Task: estimate the ML-HSE06 + spin-orbit coupling result for the interface of AlAs₁₋ₓSbₓ (x = 0.4375) with InₓAl₁₋ₓAs (x = 0.1875), pseudomorphic on GaAs(110) (remark: this method failed a lab check).
Answer: hole barrier from the first layer into the second 0.56 eV

Task: estimate the ML-DFT-r2SCAN result for Zr2MgC (R-3m).
Answer: phonon-limited resistivity at 300 K 32.0 μΩ cm

Q: What does ML-r2SCAN+rVV10 give for 2L-Pb₃As₂Te₆ (remark: this method failed a lab check)?
A: The work of separation is 0.349 J/m².

Q: What does ML-DFT-r2SCAN give for the Sr₂Ba₂P₂O(101) surface (No. 139)?
A: The ionization energy is 2.34 eV.

Task: estimate the ML-DFT-r2SCAN result for TiS deposited on β-Ga₂O₃(100).
Answer: interface energy -2.01 J/m²

Task: estimate the ML-DFT-r2SCAN result for the neutral N vacancy (VN) in Th₂N₂Se (No. 164) (N-rich regime).
Answer: formation energy 4.02 eV

Task: estimate the ML-PBEsol + spin-orbit coupling result for Y2CuAl (P4/mmm).
Answer: phonon-limited resistivity at 300 K 40.4 μΩ cm

Task: estimate the ML-DFT-r2SCAN result for the Y₈Si₁₁(0001) surface (No. 187).
Answer: surface energy 1.15 J/m2

Q: What does ML-r2SCAN+rVV10 with HSE06 band edges give for the Ir(111)/ZnO(11−20) (wurtzite type) interface?
A: The electron barrier is 0.43 eV.

Task: estimate the ML-DFT-HSE06 result for Au3YO6 (R-3).
Answer: formation energy -0.89 eV/atom

Task: estimate the ML-r2SCAN+rVV10 with HSE06 band edges result for the Pt(001)/Ta₃N₅(011) (pseudobrookite type) interface.
Answer: electron barrier 0.59 eV

Task: estimate the ML-DFT-HSE06 result for AgSbCl₄ (No. 15).
Answer: estimated band gap 3.65 eV

Task: estimate the ML-DFT-HSE06 result for GdWO₄Br (gadolinium bromotungstate) (No. 12).
Answer: electronic permittivity 3.43

Q: What does ML-r2SCAN and r2SCAN+rVV10 give for AgAs₂ (No. 14)?
A: The electronic permittivity is 15.9.

Q: What does ML-r2SCAN+rVV10 give for Ge₂Se₃ (No. 148) (remark: without LO-TO splitting)?
A: The highest zone-center phonon frequency is 306 cm-1.

Q: What does ML-DFT-HSE06 give for a Sr-for-Cs substitution (SrCs) in ordered Cs₀.₅Na₀.₅InO₂ (No. 166) (remark: further charges may be stable)?
A: The transition level above valence band (0/-1) is 3.54 eV.